Machine-learning estimates for possibly hypothetical materials

K3CoRh2Se6 [Pmn2_1, orthorhombic] by ML-r2SCAN → CBM effective mass 1.22 m0
LaScO3/Ba0.5Sr0.5HfO3 on BaTiO3(001) by an ML model of a dielectric-dependent hybrid with spin–orbit coupling (remark: this method failed a lab check) → conduction band discontinuity ΔEc (positive if higher in Ba0.5Sr0.5HfO3) -0.75 eV
junction between Y0.5Bi0.5ScO3 and YLuO3 on SrHf0.5Ti0.5O3(001) by an ML model of a dielectric-dependent hybrid with spin–orbit coupling (remark: this method failed a lab check) → valence band discontinuity ΔEv (positive if higher in Y0.5Bi0.5ScO3) 0.42 eV
amorphous La57B33P10 by ML-r2SCAN (remark: a learned potential made the glass; the modulus is about 15% above a fully relaxed glass's) → Young's modulus E 40.1 GPa
amorphous SiO2/HfO2 with a mixed-oxide dipole layer (50% Tm, 50% Y) by ML-r2SCAN (remark: a learned potential made the glass; this method failed a lab check; the HfO2 is largely crystalline) → threshold voltage shift -0.318 V
tetragonal HfO2(001)/cubic PbSe(111) stack by ML-r2SCAN+rVV10 with HSE06 band edges → valence band discontinuity ΔEv (positive if higher in HfO2) -4.69 eV
film of Ru(0001) on B-terminated rhenium diboride-structured ReB2(0001) by ML-r2SCAN+rVV10 (remark: this method failed a lab check) → W_sep 4.17 J m-2
amorphous Si66Al34 oxynitride with 30% N by ML-r2SCAN+rVV10 (remark: a learned potential made the glass) → Young's modulus E 139 GPa